Surrogate-model predictions (not simulated directly).

We ran ML-r²SCAN with HSE06's shift on amorphous Sr43Al42Ti15 oxide (remark: a learned potential made the glass; this method failed a lab check) and found that its predicted Tauc bandgap Eg is 4.93 eV.